formula & space group & system & method & remark & result \\
\hline
La(111) on OsO2(110) (rutile structure) & - & - & ML-r2SCAN+rVV10 & this method failed a lab check & ideal work of separation (W$_{sep}$) 4.63 J/m² \\
Ta$_4$Hf$_3$YN$_3$O$_{13}$ & P2$_1$ & - & ML-r2SCAN meta-GGA & - & hole eff. mass 3.9 mₑ \\
LaYO3 & P-3m1 & - & ML-r2SCAN meta-GGA & without LO-TO splitting & highest Γ-point phonon frequency 560 cm⁻¹ \\
bismuth molybdenum oxide (Bi$_6$MoO$_{12}$) & R$\bar{3}$ & - & ML-r2SCAN+rVV10 & - & direction-averaged coefficient of linear thermal expansion (CLTE) at 300 K 10.4 ppm/K \\
CoMn on amorphous ZrO2 & - & - & ML-r2SCAN meta-GGA & a learned potential made the glass & unrelaxed work of separation 2.33 J/m² \\
lithium sulfide (Li$_2$S$_3$) & Fdd2 & - & ML-HSEsol & - & ε(0) 10.0 \\
RbTi3O6 & C2/m & (010) surface & ML-r2SCAN meta-GGA & - & electron work function 2.61 eV \\
Sc$_4$Mg$_3$Rh intermetallic & P4/mmm & - & ML-r2SCAN meta-GGA & - & plasma frequency 3.44 eV \\
amorphous lanthanum-indium-tellurium (41 at.% La, 23 at.% In and 36 at.% Te) & - & - & ML-r2SCAN+rVV10 & a learned potential made the glass & material density 6.25 g/cm3 \\
single-layer BiOI in contact with 1T-TaSe$_2$ & - & - & ML-r2SCAN+rVV10 with HSE06 band edges & this method failed a lab check & Φ$_{Bn}$ 0.20 eV \\
cubic TbHg (100)/hexagonal MoTe$_2$ (0001) stack & - & - & ML-r2SCAN+rVV10 & this method failed a lab check & separation work 1.43 J/m² \\
amorphous Se28Sb20Ga20S32 & - & - & ML-r2SCAN+D3 & a learned potential made the glass & ΔE$_{form}$ -0.41 eV/atom \\